# Estimates from a network trained on simulations for possibly hypothetical materials

Q: What does ML-HSE06 give for VCs2I6 (R-3m)?
A: The predicted band gap is 0.12 eV.

Task: estimate the ML-HSE06 result for Cd9Mg3Te4Se8 (P1).
Answer: predicted band gap 1.82 eV

Q: What does ML-HSE06 give for Be4ZnSn2HgS10 (P21/c)?
A: The predicted band gap is 2.74 eV.

Q: What does ML-DD-r2SCANH with spin-orbit coupling give for CsRb5S3 (Pnma)?
A: The predicted band gap is 4.11 eV.

Task: estimate the ML-HSE06 result for SnYCsTe3 (P2_1/m).
Answer: predicted band gap 1.36 eV

Q: What does ML-evGW0 give for LiRuRhO4 (P21/m)?
A: The predicted band gap is 1.38 eV.

Task: estimate the ML-HSE06 result for TaRa2N3 (Cmme).
Answer: predicted band gap 2.59 eV

Q: What does ML-HSE06 give for LiCaSb (P6_3mc)?
A: The predicted band gap is 1.02 eV.

Task: estimate the ML-HSE06 result for Cs2Cr3In2Br4F6 (Pm-3m).
Answer: predicted band gap 0.35 eV

Task: estimate the ML-HSE06 result for Sc4AsSe2S (Cmcm).
Answer: predicted band gap 0.00 eV

Q: What does ML-HSE06 give for WMoO6 (Fm-3m)?
A: The predicted band gap is 1.48 eV.

Task: estimate the ML-HSE06 result for Sn3Ga5Ba2 (C2/c).
Answer: predicted band gap 0.00 eV

Q: What does ML-HSE06 give for ZnGaBTe2Se2 (C2)?
A: The predicted band gap is 2.10 eV.

Task: estimate the ML-HSE06 result for C6H4ZrP4O2 (P2_12_12_1).
Answer: predicted band gap 2.91 eV

Task: estimate the ML-HSE06 result for ScNa3Rb2O4 (Pnnm).
Answer: predicted band gap 4.15 eV

Task: estimate the ML-HSE06 result for B3 silver(I) bromide.
Answer: predicted band gap 2.36 eV

Q: What does ML-DD-RSH-CAM with spin-orbit coupling give for HgBa23Si8O40 (P2)?
A: The predicted band gap is 5.53 eV.

Task: estimate the ML-HSE06 result for K7(As6O18)(NO3)·H2O (P1).
Answer: predicted band gap 5.07 eV

Q: What does ML-HSE06 give for Cd3Al4Ta3I3O27 (P4mm)?
A: The predicted band gap is 2.94 eV.

Task: estimate the ML-HSE06 result for Cs2Rb2BaIn2As4 (Pccm).
Answer: predicted band gap 1.31 eV

Task: estimate the ML-DD-r2SCANH result for KBaRhO3 (Pna21).
Answer: predicted band gap 3.05 eV

Task: estimate the ML-HSE06 with spin-orbit coupling result for Sb3Te2S (P-3m1).
Answer: predicted band gap 0.00 eV

Q: What does ML-HSE06 give for Ba2La2Co4O11 (P2/m)?
A: The predicted band gap is 0.00 eV.

Task: estimate the ML-HSE06 result for RuCsTeO6 (Imma).
Answer: predicted band gap 1.99 eV

Q: What does ML-G0W0 with spin-orbit coupling give for In2Hg3Te3S3 (R3)?
A: The predicted band gap is 0.91 eV.

Q: What does ML-HSE06 give for SnAu2AsTe2 (Cc)?
A: The predicted band gap is 0.00 eV.

Task: estimate the ML-HSE06 result for Sb4AsPN8 (Cm).
Answer: predicted band gap 2.02 eV

Q: What does ML-HSE06 give for Au4Mn3O8 (P2/m)?
A: The predicted band gap is 0.10 eV.

Task: estimate the ML-HSE06 result for C10H8N2Te5 (Ima2).
Answer: predicted band gap 1.30 eV

Task: estimate the ML-HSE06 result for Ag3Pu3K2CsS9 (C2).
Answer: predicted band gap 0.84 eV

Task: estimate the ML-HSE06 result for Rb3Rh2I9 (P63/m).
Answer: predicted band gap 1.83 eV

Q: What does ML-HSE06 give for InClF2 (P3_221)?
A: The predicted band gap is 4.12 eV.